Estimates for ideal, clean interfaces

We ran ML-r2SCAN+rVV10 on TiB2(10-12) on NiAs(10-10) and found that its work of separation (WoS) is 2.58 J m⁻². When LuIr2(100) on TiCoSb(100) is calculated with ML-r2SCAN+rVV10 (remark: this method failed a lab check: work of separation), the work of separation (WoS) is 3.34 J m⁻². When C2/m TaAs2(10-1) on P-6m2 InSe(0001) is calculated with ML-r2SCAN+rVV10 (remark: this method failed a lab check: work of separation), the work of separation (WoS) is 0.23 J m⁻². When Co2Si(100) on Ta5B6(010) is calculated with ML-r2SCAN+rVV10, the work of separation (WoS) is 6.25 J m⁻². When Al(100) on Y2C3(110) is calculated with ML-r2SCAN+rVV10, the work of separation (WoS) is 2.01 J m⁻². We ran ML-r2SCAN+rVV10 on CoSi(111) on Pt2Ge3(100) and found that its work of separation (WoS) is 3.56 J m⁻². We ran ML-r2SCAN+rVV10 on Sr2ZnN2(001) on CaGeN2(001) and found that its work of separation (WoS) is 1.81 J m⁻². When C2/m NbSb2(10-1) on Pmn21 WTe2(001) is calculated with ML-r2SCAN+rVV10, the work of separation (WoS) is 0.32 J m⁻².